Rough figures, taken from calculations and perturbed at random

approximate r2SCAN gives Cu_Al + V_Al complex in Al (Fm-3m) (fcc) a hopping barrier for long-range diffusion (in all three dimensions) of 0.58 eV.
approximate r2SCAN gives the interstitial Cl atom in the -1 charge state in InP (zinc-blende) a migration enthalpy (in all three dimensions) of 1 eV.
approximate r2SCAN predicts that As migration by the vacancy mechanism in Si (Fd-3m) (diamond-cubic, on Si's site, paired with a vacancy of Si, charge -1, unpaired electrons: 2) (remark: If the spin changes on the way, to 0 unpaired electrons, the barrier in r2SCAN could be as low as 1.15 eV; If the spin changes on the way, to 0 unpaired electrons, the barrier in HSE06 could be as low as 1.19 eV) has a hopping barrier for long-range diffusion (in all three dimensions) of 1.71 eV.
approximate r2SCAN predicts that the H interstitial in Co (hcp) has a kinetic barrier to long-range diffusion (in all three dimensions) of 1.07 eV.
approximate r2SCAN predicts that the interstitial Ag atom carrying total charge +1 in SrTiO3 (tetragonal) has a migration enthalpy (in all three dimensions) of 1.19 eV.
approximate HSE06 gives substitutional Hf on the Al sublattice diffusing with a Al vacancy with charge -2 in AlN (wurtzite) a migration barrier (in all three dimensions) of 3.02 eV.
approximate HSE06 gives vacancy-assisted Cl on Te sites (with V_Te) with charge +1 in zinc-blende ZnTe a migration barrier (in all three dimensions) of 1.58 eV.
approximate HSE06 gives the +4 state of interstitially diffusing Hf in LiTaO3 (R3c) (rhombohedral) an energy barrier for diffusion (excluding formation) (within the (0 0 1) plane) of 4.64 eV.
approximate HSE06 predicts that the +1 state of N on the O site paired with a O vacancy in HfO2 (polar orthorhombic) has a diffusion barrier (along [0 0 1]) of 1.23 eV.
approximate HSE06 gives Na migration by the interstitial mechanism in BeO (P63mc) (wurtzite, charge +1) a hopping barrier for long-range diffusion (within the (0 0 1) plane) of 0.32 eV.
approximate r2SCAN gives the Zr interstitial carrying total charge +4 in Y2O3 (bixbyite) (remark: r2SCAN's barrier changed by -0.51 eV from the smaller supercell to the larger, so it may not be converged in the cell's size; In r2SCAN a form with the displaced host atom further from the guest, or the host further rearranged, lies up to 0.5 eV below the lowest compact form) an energy barrier for diffusion (excluding formation) (in all three dimensions) of 1.83 eV.
approximate r2SCAN gives interstitial Ni in charge state +2 in rutile TiO2 (unpaired electrons: 2) (remark: By the program's test, r2SCAN's top is a crossing of two electronic states, and not a smooth saddle) a kinetic barrier to long-range diffusion (along [0 0 1]) of 0.91 eV.
approximate r2SCAN gives migration of interstitial In in HfZrO4 (Pc) (ordered ferroelectric, charge +3) (remark: r2SCAN's barrier changed by +0.40 eV from the smaller supercell to the larger, so it may not be converged in the cell's size) a diffusion barrier (along [1 0 0]) of 2.16 eV.
approximate r2SCAN predicts that Fe_i in charge state +1 in α-quartz SiO2 (unpaired electrons: 3) has a migration energy (along [0 0 1]) of 0.25 eV.
approximate r2SCAN gives Ti(Ta) diffusing via V(Ta) in Ta (Im-3m) (bcc) a kinetic barrier to long-range diffusion (in all three dimensions) of 0.99 eV.
approximate r2SCAN gives interstitially diffusing As [-1] in θ-Al2O3 a migration barrier (along [0 1 0]) of 0.54 eV.
approximate r2SCAN gives the Ru interstitial [+1] in ZrO2 (monoclinic, unpaired electrons: 1) a kinetic barrier to long-range diffusion (within the (1 0 0) plane) of 2.89 eV.
approximate r2SCAN predicts that interstitial bromine diffusion in Ga2O3 (C2/m) (β-phase, charge +1) has an energy barrier for diffusion (excluding formation) (along [0 1 0]) of 0.03 eV.
approximate r2SCAN gives B migration by the vacancy mechanism in SiC (F-43m) (3C, on C's site, paired with a vacancy of C, charge +1) a migration barrier (in all three dimensions) of 5.79 eV.
approximate HSE06 gives diffusing Ru interstitials in the 0 charge state in ZnSe (zinc-blende, unpaired electrons: 2) a migration barrier (in all three dimensions) of 1.06 eV.
approximate r2SCAN predicts that W migration by the interstitial mechanism in YOF (R-3m) (rhombohedral, charge +6) (remark: r2SCAN's barrier changed by -1.82 eV from the smaller supercell to the larger, so it may not be converged in the cell's size; In r2SCAN another form that isn't compact lies up to 0.2 eV below the one that the barrier counts from; In r2SCAN the search met a form with two or more host atoms on other elements' sites, 4.0 eV under the path's top; The r2SCAN search in 96 sites also met a path whose top is at only about 1.3 eV; The lowest form's or the saddle's largest moves, in the smaller cell and then in HSE06, add up to over 0.8 Å, so HSE06's value is less sure) has a migration barrier (within the (0 0 1) plane) of 1.93 eV.
approximate HSE06 predicts that the -1 state of the Br interstitial in GeO2 (rutile) has a hopping barrier for long-range diffusion (in all three dimensions) of 1.09 eV.
approximate HSE06 gives mobile interstitial Cu [+2] in rutile SnO2 (unpaired electrons: 1) a kinetic barrier to long-range diffusion (along [0 0 1]) of 0.59 eV.
approximate r2SCAN predicts that F in interstitial configuration [-1] in zinc-blende GaAs has a kinetic barrier to long-range diffusion (in all three dimensions) of 1.25 eV.